Estimates for ideal, clean interfaces

{"compound": "I4/mmm TiAl3(001)/Fm-3m ScB12(100)", "method": "ML-predicted r²SCAN+rVV10", "ideal work of separation [J m⁻²]": 4.5}
{"compound": "Fm-3m PbSe(110)/Fm-3m SrCl2(111)", "method": "ML-predicted r²SCAN+rVV10", "ideal work of separation [J m⁻²]": 0.29}
{"compound": "P6/mmm TiB2(0001)/Fm-3m NdSb(100)", "method": "ML-predicted r²SCAN+rVV10", "ideal work of separation [J m⁻²]": 2.52}
{"compound": "interface between Al(111) and β-YF3-type YF3(010)", "method": "ML-predicted r²SCAN+rVV10", "remark": "this method failed a lab check: a work of adhesion's change between two substrates", "ideal work of separation [J m⁻²]": 0.26}
{"compound": "Pm-3m NbRh3(100)/R-3m CaCN2(01-12)", "method": "ML-predicted r²SCAN+rVV10", "remark": "this method failed a lab check: work of separation", "ideal work of separation [J m⁻²]": 1.26}
{"compound": "P-4m2 CdZnTe2(112) [zincblende (110)] on Pnnm In4Te3(010)", "method": "ML-predicted r²SCAN+rVV10", "ideal work of separation [J m⁻²]": 0.3}
{"compound": "P42/mnm CoGa3(100) on I-42d AgGaSe2(101)", "method": "ML-predicted r²SCAN+rVV10", "remark": "this method failed a lab check: work of separation", "ideal work of separation [J m⁻²]": 1.28}
{"compound": "F-43m GaP(110)/P4_2/ncm AuBr(001)", "method": "ML-predicted r²SCAN+rVV10", "ideal work of separation [J m⁻²]": 0.18}